In place of calculations or measurements, all entries below give a machine-learned model's estimate of what the named method would yield. Some random noise has been added.

We report the ML-HSE06 pair binding energy (neutral charge states, negative if unbound) for a defect pair in zinc-blende ZnTe with one Ge atom in place of a host Zn atom next to the Li-on-Zn substitution as about 2.5 eV.
The ML-HSE06 value of the sequential binding energy (energy with which the preformed neutral cluster holds one further neutral interstitial) for a cluster of four Bi substituted next to a vacancy in silicon after capturing the Cr_i defect is 0.5 eV.
Entry for an extra Fe atom between lattice sites with substitutional F on the O site as its nearest neighbour in α-quartz SiO2 (remark: all defects neutral): ML-HSE06 binding energy = about 0.26 eV.
For the relaxed interfacial work of separation for the Ta(110)/Ta2O5(100) (B-type pentoxide structure) junction incorporating an amount of O equivalent to 0.30 ML (remark: not checked against measurements), the ML-r2SCAN value is about 1.5 J/m².
When a complex of an extra Cl atom between lattice sites and the Mo monovacancy at nearest-neighbour separation in bulk 2H-MoS2 is treated with ML-HSE06, the neutral-state binding energy is 1.4 eV.
When a layer of Ag(001) on a substrate of MoB2(10-14) (rhombohedral MoB2 structure) with C at a dose of 4.3e14 cm^-2 sandwiched between them (remark: not checked against measurements) is treated with ML-r2SCAN, the relaxed film-substrate work of separation is 1.2 J/m2.
In ML-HSE06, the binding energy (energy released when two neutral defects form a neutral pair) associated with the nearest-neighbour pair of a single B vacancy and one Au atom in place of a host B atom in zinc-blende BAs is 1.2 eV.
The ML-HSE06 functional places the total binding energy for a cluster of one S and three Be substituted next to a vacancy in Si (Fd-3m) (remark: all defects neutral) at 7.41 eV.
Estimated bulk-to-interface transfer energy (dopant energy at the best interface site minus that in the semiconductor) for an extra Co atom between lattice sites at the Ge(001) face beneath a layer of VRh (remark: an idealized interface) (ML-r2SCAN): -1.19 eV.
